{"compound": "single-layer MoSe2/WSi2(110) interface", "method": "ML-r²SCAN+rVV10", "work of separation without relaxation [J/m²]": 0.84}
{"compound": "monolayer SnSe on Pd(111)", "method": "ML-r²SCAN+rVV10", "work of separation without relaxation [J/m²]": 1.95}
{"compound": "single-layer HfSe2/IrTe2 interface", "method": "ML-r²SCAN+rVV10", "work of separation without relaxation [J/m²]": 0.28}
{"compound": "single-layer SnS/AuAl2(111) interface", "method": "ML-r²SCAN+rVV10", "work of separation without relaxation [J/m²]": 1.16}
{"compound": "single-layer Bi2Se3/PdTe2 interface", "method": "ML-r²SCAN+rVV10", "work of separation without relaxation [J/m²]": 0.30}
{"compound": "single-layer MoSSe (S side down)/As(01-12) interface", "method": "ML-r²SCAN+rVV10", "work of separation without relaxation [J/m²]": 0.39}
{"compound": "single-layer α-In2Se3 (octahedral In down)/TiN(100) interface", "method": "ML-r²SCAN+rVV10", "work of separation without relaxation [J/m²]": 1.04}
{"compound": "monolayer InSe on VS2", "method": "ML-r²SCAN+rVV10", "work of separation without relaxation [J/m²]": 0.25}
{"compound": "single-layer PtS2/RuO2(110) interface", "method": "ML-r²SCAN+rVV10", "work of separation without relaxation [J/m²]": 0.42}
{"compound": "single-layer PdSe2/Mg(0001) interface", "method": "ML-r²SCAN+rVV10", "work of separation without relaxation [J/m²]": 3.45}
{"compound": "monolayer MoSi2N4 on Ag(110)", "method": "ML-r²SCAN+rVV10", "work of separation without relaxation [J/m²]": 0.43}
{"compound": "single-layer PtSe2/Ru(11-20) interface", "method": "ML-r²SCAN+rVV10", "work of separation without relaxation [J/m²]": 3.88}
{"compound": "single-layer ZrS2/Co(0001) interface", "method": "ML-r²SCAN+rVV10", "work of separation without relaxation [J/m²]": 1.44}
{"compound": "monolayer WSSe (S side down) on Al(100)", "method": "ML-r²SCAN+rVV10", "work of separation without relaxation [J/m²]": 0.39}
{"compound": "single-layer GeS/As(01-12) interface", "method": "ML-r²SCAN+rVV10", "work of separation without relaxation [J/m²]": 0.40}
{"compound": "single-layer ZrNCl/Cd(10-10) interface", "method": "ML-r²SCAN+rVV10", "work of separation without relaxation [J/m²]": 0.29}
{"compound": "monolayer GeSe on Ag(110)", "method": "ML-r²SCAN+rVV10", "work of separation without relaxation [J/m²]": 0.97}
{"compound": "monolayer MoSSe (Se side down) on Ti3C2Cl2", "method": "ML-r²SCAN+rVV10", "work of separation without relaxation [J/m²]": 0.29}
{"compound": "single-layer PbI2/Os(10-10) interface", "method": "ML-r²SCAN+rVV10", "work of separation without relaxation [J/m²]": 0.85}
{"compound": "single-layer ZrSe2/Hf(10-10) interface", "method": "ML-r²SCAN+rVV10", "work of separation without relaxation [J/m²]": 2.39}
{"compound": "single-layer PtTe2/TaSe2 interface", "method": "ML-r²SCAN+rVV10", "work of separation without relaxation [J/m²]": 0.34}
{"compound": "monolayer InSe on TaSe2", "method": "ML-r²SCAN+rVV10", "work of separation without relaxation [J/m²]": 0.24}
{"compound": "single-layer MoSSe (Se side down)/Sn(100) interface", "method": "ML-r²SCAN+rVV10", "work of separation without relaxation [J/m²]": 0.41}
{"compound": "single-layer BiOBr/NiAl(110) interface", "method": "ML-r²SCAN+rVV10", "work of separation without relaxation [J/m²]": 0.28}
{"compound": "single-layer arsenene/Cu(111) interface", "method": "ML-r²SCAN+rVV10", "work of separation without relaxation [J/m²]": 1.22}
{"compound": "single-layer WSe2/Mo(111) interface", "method": "ML-r²SCAN+rVV10", "work of separation without relaxation [J/m²]": 1.30}
{"compound": "single-layer SnSe/TaSe2 interface", "method": "ML-r²SCAN+rVV10", "work of separation without relaxation [J/m²]": 0.42}
{"compound": "monolayer Sb2Te3 on As(0001)", "method": "ML-r²SCAN+rVV10", "work of separation without relaxation [J/m²]": 0.29}
{"compound": "monolayer PtTe2 on ZrSiTe", "method": "ML-r²SCAN+rVV10", "work of separation without relaxation [J/m²]": 0.29}
{"compound": "single-layer Bi2Se3/TaN(110) interface", "method": "ML-r²SCAN+rVV10", "work of separation without relaxation [J/m²]": 4.51}
{"compound": "single-layer WSSe (S side down)/Cu(110) interface", "method": "ML-r²SCAN+rVV10", "work of separation without relaxation [J/m²]": 1.00}
{"compound": "single-layer GeS/Au(110) interface", "method": "ML-r²SCAN+rVV10", "work of separation without relaxation [J/m²]": 1.08}